Estimated by a model fitted to DFT

## Fm-3m Pd(110) grown on P2_13 CoSi(100)
ML-estimated r2SCAN+rVV10 results
work of separation (WoS): 3.93 J/m2

## P4_2/mnm CoGa3(001) grown on F-43m TbNiSb(110)
ML-estimated r2SCAN+rVV10 results
remark: this method failed a lab check: work of separation
work of separation (WoS): 2.28 J/m2